According to ML-r2SCAN with HSE06 band edges, YNi on N-terminated diamond(001) (remark: this method failed a lab check) has a barrier height ΦBn of 3.49 eV.
At the ML-r²SCAN level, ordered Mg2Ge0.5Si0.5 (P4/mmm, tetragonal) shows a bulk modulus B0 of 57 GPa.
At the ML model of the study of adsorption in HSE06+D4 (starting from r2SCAN's structures) level, NbFeRuSn (221) (F-43m, cubic) shows an E_ads of CO (HSE06+D4) of -2.31 eV.
At the ML-r²SCAN level, a-Si87B13 (remark: a learned potential made the glass) shows a per-atom formation energy of 0.27 eV/atom.
At the ML model of the study of adsorption in HSE06 (starting from r2SCAN's structures) level, YbZnGaO4 (201) (C2/m, monoclinic) shows a fluorine adsorption energy calculated with the HSE06 hybrid functional of 0.80 eV.
According to ML-r2SCAN+rVV10, BaMgO2 (10-14) (R-3m, rhombohedral) has a surface energy γ of 0.40 J m-2.
At the ML-r2SCAN+rVV10 level, PbAu7ReSb7F48 (P1, triclinic) shows a shear modulus G of 7.3 GPa.
At the ML-r2SCAN+rVV10 level, amorphous 63Ta2O5·32Al2O3·5Ga2O3 (remark: a learned potential made the glass) shows a Young's modulus of 99 GPa.